ML estimates for materials that may not exist (not calculations):

* ZnSnAs2 (100) [I-42d] on ZnO (11-20) [P63mc]: ML-r2SCAN+rVV10 with HSE06 band edges valence offset (film less substrate) 2.14 eV
* Si3Ge (110) [P-4m2] [diamond structure (100)] on HfSiO4 (101) [I41/amd]: ML-r2SCAN+rVV10 with HSE06 band edges valence offset (film less substrate) 3.72 eV
* HfSe3 (001) [P21/m] on RuSb2 (101) [Pnnm]: ML-r2SCAN+rVV10 with HSE06 band edges valence offset (film less substrate) -0.34 eV
* BiOI (001) [P4/nmm] on CuGaS2 (101) [I-42d]: ML-r2SCAN+rVV10 with HSE06 band edges valence offset (film less substrate) -1.38 eV
* Ag3PO4 (110) [P-43n] on BeSe (110) [F-43m]: ML-r2SCAN+rVV10 with HSE06 band edges valence offset (film less substrate) -0.74 eV
* Cu3TaS4 (110) [P-43m] on YOF (0001) [R-3m]: ML-r2SCAN+rVV10 with HSE06 band edges valence offset (film less substrate) 2.55 eV
* Fm-3m BaO(100) on P4/mmm K2PtCl4(001): ML-r2SCAN+rVV10 with HSE06 band edges valence offset (film less substrate) 1.36 eV
* ZnRh2O4 (110) [Fd-3m] on Sr4P2O (001) [I4/mmm]: ML-r2SCAN+rVV10 with HSE06 band edges valence offset (film less substrate) -1.02 eV
* Fdd2 PdF4(100) on P42/mnm MgF2(101): ML-r2SCAN+rVV10 with HSE06 band edges valence offset (film less substrate) 0.93 eV
* P21/c SrBiO3(10-1) on Pnma Sb2Se3(100), fit 2: ML-r2SCAN+rVV10 with HSE06 band edges valence offset (film less substrate) -0.35 eV
* PrOCl (001) [P4/nmm] on SnO (001) [P4/nmm]: ML-r2SCAN+rVV10 with HSE06 band edges (remark: 4f levels left out) valence offset (film less substrate) -3.59 eV
* CdS (11-20) [P63mc] on Cu2HgGeS4 (110) [I-42m]: ML-r2SCAN+rVV10 with HSE06 band edges valence offset (film less substrate) -0.76 eV
* SiO2 (110) [I-42d] on MoTe2 (0001) [P63/mmc]: ML-r2SCAN+rVV10 with HSE06 band edges valence offset (film less substrate) -4.17 eV
* Li2S (111) [Fm-3m] on Pd3P2S8 (0001) [P-3m1]: ML-r2SCAN+rVV10 with HSE06 band edges valence offset (film less substrate) 1.54 eV
* MgO2H2 (0001) [P-3m1] on InVO4 (011) [Cmcm], lattice match 2: ML-r2SCAN+rVV10 with HSE06 band edges valence offset (film less substrate) 2.28 eV
* Na2HgO2 (001) [I4/mmm] on BeS (110) [F-43m]: ML-r2SCAN+rVV10 with HSE06 band edges valence offset (film less substrate) 2.43 eV
* Fm-3m SrO(100) on Pnma YF3(111), fit 2: ML-r2SCAN+rVV10 with HSE06 band edges valence offset (film less substrate) 4.31 eV
* GaPO4 (0001) [P3121] on InGaO3 (0001) [P63/mmc]: ML-r2SCAN+rVV10 with HSE06 band edges valence offset (film less substrate) -0.46 eV
* Cu2ZnSiS4 (010) [Pmn21] on CaWO4 (001) [I41/a]: ML-r2SCAN+rVV10 with HSE06 band edges valence offset (film less substrate) 3.09 eV
* AlAs (110) [F-43m] on CaPdS2 (110) [Cmcm]: ML-r2SCAN+rVV10 with HSE06 band edges valence offset (film less substrate) 0.28 eV
* YScO3 (100) [Pnma] on Cu2O (110) [Pn-3m]: ML-r2SCAN+rVV10 with HSE06 band edges valence offset (film less substrate) -2.32 eV
* Pna21 LiB3O5(100) on Pnnm FeAs2(010): ML-r2SCAN+rVV10 with HSE06 band edges valence offset (film less substrate) -4.07 eV
* GaSb (100) [F-43m] on BaTiO3 (110) [P4mm]: ML-r2SCAN+rVV10 with HSE06 band edges valence offset (film less substrate) 3.44 eV
* HgI2 (001) [P42/nmc] on CuInS2 (101) [I-42d]: ML-r2SCAN+rVV10 with HSE06 band edges valence offset (film less substrate) -0.72 eV